## Ta₄GaSiC₂ [#187]
ML-DFT-r2SCAN results
ħω_p: 4.47 eV

## a-In–K–W–O (18.5 at.% In, 11.8 at.% K, 9 at.% W and 60.7 at.% O)
ML-r2SCAN+rVV10 results
remark: a learned potential made the glass
modulus of elasticity in tension: 50.4 GPa

## AgCo2S4 [Fd-3m], Ag and Co on each other's sites, charge: 0
ML-DFT-r2SCAN results
ΔE for site exchange of a nearby atom pair: 1.37 eV

## NaBeB₄ (130) surface [#63]
ML-RPBE results
E_ads(Cl) from RPBE: -1.85 eV

## Sr8Co3N8 [C2/m], neutral N vacancy, N-rich
ML-DFT-r2SCAN results
defect formation enthalpy ΔHf: 1.30 eV

## C₂₈H₂₄O₄S₄ [#2]
ML-r2SCAN+rVV10 results
E_f: -0.09 eV atom⁻¹

## Na₂CuCl₄ [#12]
ML-DFT-r2SCAN results
hole effective mass: 6.4 m_0

## film of Mo(100) on W₅Si₃(110)
ML-r2SCAN+rVV10 results
remark: this method failed a lab check
separation work: 5.53 J m-2

## ordered In₀.₂₅Al₀.₇₅As [#215], As-on-In antisite
ML-r2SCAN with HSE06 band edges results
remark: further charges may be stable
(+1/0) defect level above the top of the valence band: 1.08 eV

## Zr(0001)/Ga₂O₃(010) (β-gallia type) interface
ML-r2SCAN+rVV10 with HSE06 band edges results
n-type Schottky barrier: 0.42 eV

## MnZr₂Ta [#123]
ML-DFT-r2SCAN results
E_f: 0.04 eV atom⁻¹

## amorphous Mo65W27Au8
ML-DFT-r2SCAN results
remark: a learned potential made the glass; the modulus is about 15% above a fully relaxed glass's
modulus of elasticity in tension: 176 GPa

## Fe₂Co₂H [#139]
ML-DFT-HSE06 results
estimated Eg: 0.00 eV

## C₉H₁₁Cl₃N₂O₅ [#2], O self-interstitial, growth conditions most conducive to defect formation
ML-r2SCAN with HSE06 band edges results
remark: further charges may be stable
formation energy (EF = Eg/2): 1.71 eV

## CsMgScSe₂S [#63]
ML-r2SCAN+rVV10 and HSE06 results
optical dielectric constant: 4.84

## a-Hf–Si–O–N (20.4 at.% Hf, 16.7 at.% Si, 40.9 at.% O and 22 at.% N)
ML-r2SCAN+rVV10 results
remark: a learned potential made the glass
modulus of elasticity in tension: 141 GPa

## a-GeSiTe (atomic ratio Ge:Si:Te = 7:24:69)
ML-r2SCAN with HSE06's shift results
remark: a learned potential made the glass; this method failed a lab check
estimated Tauc-plot optical bandgap: 0.95 eV

## Th5Zr3O16 [C222], (100) surface
ML-r2SCAN+rVV10 results
surface energy γ: 1.44 J m-2

## BiAuMo2O8 [C2/m]
ML-DFT-HSE06 results
estimated Eg: 2.90 eV

## film of CsPbF₃(100) on InS(101)
ML-r2SCAN+rVV10 with HSE06 band edges results
VBM of CsPbF₃ relative to InS: -0.26 eV

## BiUS₄ (001) surface [#10]
ML-r2SCAN+rVV10 results
ionization energy: 6.30 eV

## ordered MnTe₀.₅Se₁.₅ [#164]
ML-DFT-r2SCAN results
room-temperature resistivity: 77 μΩ·cm

## ordered ZnGe₀.₅Si₀.₅P₂ [#82], paired Ge-on-Si and Si-on-Ge antisites, charge: 0
ML-DFT-r2SCAN results
ΔE for site exchange of a nearby atom pair: 0.04 eV

## Mg(0001)/SiO₂(001) (α-cristobalite type) interface
ML-r2SCAN+rVV10 with HSE06 band edges results
n-type Schottky barrier: 2.45 eV

## Li₃IrAu₄Cd₄In₄ [#215]
ML-r2SCAN+rVV10 results
bulk modulus B0: 95 GPa

## Al0.8125Ga0.1875P/Zn0.6875Cd0.3125S on GaAs(110)
ML-HSE06 + spin-orbit coupling results
remark: this method failed a lab check
VBM of Al₀.₈₁₂₅Ga₀.₁₈₇₅P relative to Zn₀.₆₈₇₅Cd₀.₃₁₂₅S: 0.79 eV

## VGa₃GeO₈ (010) surface [#9]
ML-r2SCAN+U results
ionization energy: 5.98 eV

## Mg3Sb2 [R-3c], (01-12) surface
ML-r2SCAN+rVV10 results
surface energy γ: 0.61 J m-2

## ordered Cs₀.₅Li₀.₅VO₃ [#4]
ML-DFT-r2SCAN results
optical dielectric constant: 3.03

## a-Al–Ta–Si–O (19.6 at.% Al, 9.1 at.% Ta, 6.3 at.% Si and 64.9 at.% O)
an ML model of a learned potential results
dens.: 4.21 g/cc

## a-Zn–In–Sn–O (21.9 at.% Zn, 14.2 at.% In, 6.9 at.% Sn and 57 at.% O)
ML-r2SCAN+rVV10 results
remark: a learned potential made the glass
modulus of elasticity in tension: 106 GPa

## ordered Na₀.₅Li₀.₅BaH₃ [#225]
ML-DFT-r2SCAN results
r2SCAN high-frequency relative permittivity: 3.97